Neural-network predictions for real and hypothetical materials (not calculations)

(102) tetragonal Li₂HgSiTe₄ surface (No. 121) by ML-r²SCAN => surface energy σ 0.29 J/m²
RbNbTe2 (P21/m), (10-1) surface by ML-r²SCAN+rVV10 => WF 3.21 eV
amorphous Si75Sc22Ta3 oxide by ML-r²SCAN (remark: a learned potential made the glass) => formation energy per atom -3.05 eV per atom
non-crystalline HfZrYOx (Hf:Zr:Y = 68:19:13) by ML-r²SCAN+rVV10 (remark: a learned potential made the glass) => mass per unit volume 8.22 g cm⁻³
orthorhombic Pd₄InSi (No. 31) by ML-r²SCAN+rVV10 => enthalpy of formation -0.60 eV per atom
Ga₀.₇₅In₀.₂₅As/In₀.₁₂₅Al₀.₆₂₅Ga₀.₂₅As₀.₅Sb₀.₅ heterostructure, (001) orientation, at the in-plane lattice constant of InP by ML-HSE06 with spin–orbit coupling (remark: this method failed a lab check) => barrier height for holes going from In₀.₂₅Ga₀.₇₅As to In₀.₁₂₅Al₀.₆₂₅Ga₀.₂₅As₀.₅Sb₀.₅ -0.06 eV
Y3Al5O12 (Ia-3d), (110) surface, from the bulk band edges by ML-r²SCAN => ionization potential 7.16 eV
Cd2RhZrO6 (P21/c) by ML-HSE06 => estimated bandgap 1.23 eV
β-Al₀.₇₅In₀.₅Ga₀.₇₅O₃/β-Al₁.₂₅In₀.₂₅Ga₀.₅O₃ heterostructure, (010) orientation, at the in-plane lattice constant of β-Al₀.₅In₀.₂₅Ga₁.₂₅O₃ by an ML model of a dielectric-dependent hybrid with spin–orbit coupling (remark: this method failed a lab check) => barrier height for holes going from β-Al₀.₇₅In₀.₅Ga₀.₇₅O₃ to β-Al₁.₂₅In₀.₂₅Ga₀.₅O₃ 0.18 eV
(101̄0) trigonal In₂TePt₂O₈ surface (No. 143) by ML-r²SCAN => ionization potential 5.72 eV
ZnMn2Se4 (I41/amd) by ML-r²SCAN+D4 => G-modulus 22.2 GPa
crystalline Ti₃TaC₄ electrode on HfO₂ by ML-r²SCAN (remark: a learned potential made the glass; this method failed a lab check) => gate electrode EWF 4.39 eV
amorphous Sb54Ta46 oxide by ML-r²SCAN (remark: a learned potential made the glass) => formation energy per atom -2.25 eV per atom
antiperovskite Ti₃InN(111)/SrGeSO₆(0001) (P312) interface by ML-r²SCAN+rVV10 with HSE06 band edges (remark: this method failed a lab check) => Schottky barrier to the conduction band 4.23 eV
MnTe4Mo16Pt (P21/c) by ML-r²SCAN => plasma frequency ωp 2.61 eV
Mg3NiO4 (R-3m), (01-18) surface by ML-r²SCAN => ionization potential 4.58 eV